At the ML-r2SCAN meta-GGA level, Ca3Sc4 (I4/mmm) shows a v_l of 5.04 km/s.
At the ML-r2SCAN meta-GGA level, Pt2SrTe4 (I4/mmm) shows an interband ε_2 averaged over 800–2500 nm of 19.5.
According to ML-r2SCAN meta-GGA, BaOSc2 (P-4m2) has a volume-specific absorption cross-section σ_abs/V of a small sphere in H₂O (700–1350 nm) of 9.0 μm²/μm³.
At the ML-r2SCAN meta-GGA level, AgEuO12P4 (C2/c) shows an amorphous limit of the lattice thermal conductivity of 1.01 W/mK.
According to ML-r2SCAN meta-GGA, CrNZn (Cc) has a net spin moment of 0.000 μB/atom.
At the ML-r2SCAN+rVV10 level, Cu4Na2S3 (P2_12_12) shows a hole effective mass along c of 2.59 m0.
According to ML-r2SCAN meta-GGA, AgLa3Pr12 (P321) has an ε″ (interband, 0.5 eV) of 99.
According to ML-r2SCAN meta-GGA, Hf4Mg2Sb2WZr5 (C2) has a solar absorptance α_s (opaque) of 43.9 %.